Estimates, from a fitted model

Columns: ML-estimated second-order elastic constant C12 [GPa]; ML-estimated volume per atom [Å^3]
Cs3Tl2Br9 (R-3c, rhombohedral): 8.6 37.0
K3SnH5: 7.8 19.05
Al0.72Ga0.08Co6.32W0.88 (Pm-3m): 175 11.58
ordered Li0.5Rb0.5Cl: 11.7 26.7
Pr2Ti2O7 (praseodymium titanate): 123 12.41
Rb3CF7: 15.1 17.41
MnOS6Y4: 57 20.0
Ru0.5Au0.5: 174 15.17